Approximate values from a learned model for known or invented materials.

With ML-r²SCAN with HSE06 band edges, we obtain for interstitial O in MgSn(AuO<sub>3</sub>)<sub>2</sub> (R-3, No. 148) (remark: further charges may be stable) a transition level above valence band (+1/0) of 0.81 eV. Calculations on a Ni<sub>2</sub>Ga<sub>3</sub>/In<sub>2</sub>AsP (110) Schottky junction with ML-DFT (r2SCAN) yield an interface energy of 1.02 J/m². With ML-HSE06 + SOC, we obtain for In0.375Ga0.625As/In0.8125Al0.1875As0.6875P0.3125 on In0.125Al0.875As(001) (remark: this method failed a lab check) a hole barrier from the first layer into the second of 0.13 eV. Calculations on amorphous Ga39Zn27Se22Si12 oxide with ML-r²SCAN+rVV10 (remark: a learned potential made the glass) yield a density of 4.59 g/cm³. Calculations on Ru<sub>21</sub>Rh<sub>3</sub>Au<sub>12</sub>N<sub>4</sub> (P2<sub>1</sub>/c, No. 14) with ML-DFT (r2SCAN) yield an estimated band gap of 0.00 eV. Calculations on the (100) surface of La2Hf3 (Cmcm) with ML-DFT (r2SCAN) yield a work function of 2.51 eV. Calculations on a (11-20) slab of TlCrO<sub>2</sub> (R3m, No. 160) with ML-DFT (r2SCAN) yield a surface energy of 0.82 J/m². Calculations on amorphous Zr0.6Hf0.4O2 on 4H-SiC with ML-r²SCAN with hybrid band edges (remark: a learned potential made the glass; this method failed a lab check) yield an electron barrier of 0.50 eV.